A fitted model's guesses for possibly hypothetical materials (not calculations).

| crystal | symmetry | case | theory | remark | result |
|---|---|---|---|---|---|
| Rh2P on Si(001), with segregated Hf | - | - | ML-r2SCAN with HSE06 band edges | this method failed a lab check | n-type barrier height 0.49 eV |
| NbNi2TeSe | Pnma, No. 62 | - | ML-r²SCAN | - | room-temperature resistivity 79 uOhm cm |
| LiMnF4·H2O | Pnma, No. 62 | - | ML-r2SCAN+U | - | predicted bandgap energy 1.86 eV |
| LaCoGeN | P4/nmm | - | ML-r²SCAN | - | elastic shear modulus 66 GPa |
| ζ-Fe2N-type W2C(101)/hexagonal MoP(0001) | - | - | ML-r2SCAN+rVV10 | this method failed a lab check | interface separation energy 5.39 J/m2 |
| SiO2/HfO2 (amorphous, oxide dipole layer with Ba/Li = 75/25) | - | - | ML-r²SCAN | a learned potential made the glass; this method failed a lab check; the HfO2 is largely crystalline | Vth change -1.304 V |
| ordered Pr2Sc3Se2.5S2.5 | R-3m, No. 166 | - | ML-r²SCAN | - | elastic shear modulus 47.0 GPa |
| Ba2LaO3F | P4/nmm, No. 129 | (101) facet, from the bulk band edges | ML-r2SCAN+U | - | E_vac − E_VBM 3.92 eV |
| double-layer CaCl2(H2O)2 | - | - | ML-r2SCAN+rVV10 | this method failed a lab check | separation work 0.410 J/m2 |
| As2RhS4 | Imma, No. 74 | - | ML-r²SCAN | - | heat of formation -0.26 eV per atom |
| lanthanum niobium iron phosphide (LaNb6Fe6P8) | C2/m, No. 12 | - | ML-r²SCAN | - | bulk modulus K 169 GPa |
| Na3IO5 | Cmcm | N on O's site | ML-r2SCAN with HSE06 band edges | further charges may be stable | transition level ε(0/-) measured from the VBM 2.76 eV |
| SrCo4 | I4/mmm | neutral Co vacancy, Co-rich | ML-r²SCAN | - | defect formation enthalpy ΔH_f 0.85 eV |
| single-layer SnS/TaS2 interface | - | - | ML-r2SCAN+rVV10 | - | W_ad (unrelaxed) 0.44 J/m2 |
| K4SnSiS6 | Cm | - | ML-r2SCAN+rVV10 | - | hole effective mass m_h* 4.2 m₀ |
| La2GeICl | P3m1 | - | ML-r2SCAN+rVV10 | - | electron effective mass 0.41 m₀ |
| yttrium hafnium nitride (Y3Hf4N8) | C2/m, No. 12 | N diffusion via vacancies, path: the easiest | ML-r2SCAN on a learned potential's paths | - | activation energy for migration 2.69 eV |
| yttrium zirconium cobalt boride (YZrCo6B4) | Pmmm, No. 47 | - | ML-r²SCAN | - | intraband plasma frequency 2.96 eV |
| single-layer MoTe2/Ti3C2Cl2 interface | - | - | ML-r2SCAN+rVV10 | - | W_ad (unrelaxed) 0.26 J/m2 |
| Sr2Ir3PtGa4 | P1 | - | ML-r²SCAN | - | bulk modulus K 112 GPa |
| AlMoO4Cl | C2/m, No. 12 | - | ML-r²SCAN | - | predicted bandgap energy 3.39 eV |
| manganese tantalum oxide (MnTa2O7) | P-42m, No. 111 | (100) facet | ML-r2SCAN+U | - | E_surf 0.99 J/m2 |
| Mn4Al3 intermetallic | C2/m, No. 12 | - | ML-r²SCAN | - | elastic shear modulus 62 GPa |
| lanthanum gallium tungsten oxide (LaGaWO6) | P2_1/c, No. 14 | - | ML-r2SCANh | - | clamped-ion dielectric permittivity ε(∞) 4.24 |